Surrogate-model predictions (not first-principles results)

In1 La1 O3 (No. 62), interchange of one In atom and one La atom, charge: 0; ML-DFT (r2SCAN); formation energy of a close antisite pair 2.15 eV
ZrMoGe (Pnma), Mo and Zr on each other's sites, charge: 0; ML-DFT (r2SCAN); formation energy of a close antisite pair 1.63 eV
Ni2Al3 (P-3m1), Al and Ni on each other's sites, charge: 0; ML-DFT (r2SCAN); formation energy of a close antisite pair 2.50 eV
B2 Ca3 F2 O6 Sr1 (No. 147), interchange of one B atom and one Ca atom, charge: 0; ML-DFT (r2SCAN); formation energy of a close antisite pair 3.70 eV
Al1 Fe3 Pd12 (No. 37), interchange of one Al atom and one Pd atom, charge: 0; ML-DFT (r2SCAN); formation energy of a close antisite pair 0.45 eV
Ba1 Co1 Ge4 Mn3 Ni3 (No. 4), interchange of one Co atom and one Ba atom, charge: 0; ML-DFT (r2SCAN); formation energy of a close antisite pair 4.10 eV
Zn8FeNi3 (Pnma), Zn and Ni on each other's sites, charge: 0; ML-DFT (r2SCAN); formation energy of a close antisite pair 0.09 eV
Sc3MgZn (Cmcm), Zn and Sc on each other's sites, charge: 0; ML-DFT (r2SCAN); formation energy of a close antisite pair 1.17 eV